Rough figures, taken from calculations and perturbed at random.

Turning to a Sm contact on InAlP2(110) (remark: this method failed a lab check: a barrier's change between two contacts on one III–V crystal; this method failed a lab check: a barrier's change between two nitrides or other such compounds on Si or Ge; 4f levels left out), the approximate r2SCAN with HSE06 band edges hole injection barrier amounts to 1.7 eV.
In this work, the hole injection barrier for R-3m Bi2Te2Se(0001) with an I-4 Ni3P(110) overlayer (remark: this method failed a lab check: a barrier's change between two metals on one substrate) at the approximate r2SCAN+rVV10 with HSE06 band edges level is about 0.84 eV.
For the a-ZrO2/crystalline Mo3Tl interface, with 2 O/nm² at the interface (remark: a learned potential made the glass; doubtful), the hole injection barrier at the approximate r2SCAN with HSE06 band edges level of theory is about 3.45 eV.
Using approximate r2SCAN+rVV10 with HSE06 band edges, we find that the hole injection barrier for Cmcm ZrSi2(010) on Pbam PbZrO3(001) (remark: this method failed a lab check: a barrier's change between two metals on one substrate) is 3.7 eV.
The approximate r2SCAN+rVV10 with HSE06 band edges prediction for the hole injection barrier of I-42d AgAlTe2(110) with a C2/m NbSb2(20-1) overlayer (remark: this method failed a lab check: a barrier's change between two metals on one substrate) is about 0.60 eV.
We consider a Pt2Ge contact on InGaP2(001) (remark: this method failed a lab check: a barrier's change between two contacts on one III–V crystal; this method failed a lab check: a barrier's change between two nitrides or other such compounds on Si or Ge), for which the approximate r2SCAN with HSE06 band edges hole injection barrier is 0.90 eV.
For reference, the approximate r2SCAN with HSE06 band edges hole injection barrier for an ErH2 contact on AlGaAs2(001) (remark: this method failed its lab check; 4f levels left out) is about 1.25 eV.
